Rough figures, taken from calculations and perturbed at random

monoclinic HZO (HfZrO4) (Pc, #7), (F_{O}–Al_{Zr}) defect complex, atomically ordered alloy / approximate HSE / (0/1+) defect level above the top of the valence band: -0.37 eV
rutile SnO2 (P42/mnm), vacancy of O next to a vacancy of Sn / approximate HSE (remark: v_O–v_Sn can rearrange into a lower defect) / (2-/1-) defect level above the top of the valence band: 1.89 eV
zinc-blende aluminum arsenide, Si_{Al} defect / approximate HSE (remark: at or just beyond a band edge in HSE06) / (1-/1+) defect level above the top of the valence band: 2.71 eV
4H-silicon carbide, (Mg_{Si}–Mg_{Si}) defect complex / approximate HSE (remark: Mg_Si–Mg_Si can rearrange into a lower defect) / (2-/1-) defect level above the top of the valence band: 0.83 eV
α-quartz silicon dioxide, (P_{Si}–Ga_{Si}) defect complex / approximate HSE / (0/1+) defect level above the top of the valence band: 0.32 eV
rock-salt magnesia, (Li_{Mg}–B_{Mg}) defect complex / approximate HSE / (0/1+) defect level above the top of the valence band: -0.22 eV
monoclinic ZrO2 (P21/c), Cl on O's site next to interstitial H / approximate HSE / (0/2+) defect level above the top of the valence band: 3.3 eV
wurtzite gallium(III) nitride (P63mc, #186), (S_{N}–Li_{Ga}) defect complex / approximate HSE / (0/1+) defect level above the top of the valence band: 0.19 eV
h-boron nitride, v_{B} defect / approximate HSE (remark: v_B can rearrange into a lower defect) / (1-/0) defect level above the top of the valence band: 1.55 eV
zinc-blende gallium(III) arsenide, (v_{As}–Ga_{As}) defect complex / approximate HSE (remark: Ga_As–v_As can rearrange into a lower defect) / (0/1+) defect level above the top of the valence band: 0.43 eV
rutile GeO2 (P42/mnm), vacancy of O next to a vacancy of O / approximate HSE / (1+/2+) defect level above the top of the valence band: 2.3 eV
A-lanthana, (v_{O}–F_{O}) defect complex / approximate HSE / (2-/1-) defect level above the top of the valence band: 5.22 eV
diamond cubic Si (Fd-3m), Au on Si's site next to Te on Si's site / approximate HSE / (1-/0) defect level above the top of the valence band: 0.7 eV
β-silicon nitride, (Mg_{Si}–Ge_{Si}) defect complex / approximate HSE (remark: the host may rearrange around Ge_Si–Mg_Si(+1)) / (0/1+) defect level above the top of the valence band: 0.2 eV
α-aluminum oxide, (Ga_{Al}–C_{Al}) defect complex / approximate HSE (remark: C_Al–Ga_Al(-1) has rearranged away from the named sites) / (1-/1+) defect level above the top of the valence band: 5.33 eV
cubic indium(III) phosphide (F-43m, #216), (H_{i}–Se_{P}) defect complex / approximate HSE / (0/2+) defect level above the top of the valence band: 0.72 eV